Calculated results with some random noise added

Crystal  Case  Theory  Energy released by the reaction Sn_Hf(0) + Cu_i(+1) → Sn_Hf–Cu_i(+1) [eV]
monoclinic HfO2  Sn on Hf's site next to interstitial Cu  approximate HSE06  0.27